Properties predicted by machine learning

With ML-r2SCAN+D3, we obtain for a-As–Te–Se–S (24 at.% As, 8 at.% Te, 9 at.% Se and 59 at.% S) (remark: a learned potential made the glass) an estimated gap without tail states of 1.77 eV.

Calculations on Ba₃Ti₂Al₂Zn₂ (space group C2/m, monoclinic) with ML-DFT-r2SCAN yield a formation energy of -0.12 eV per atom.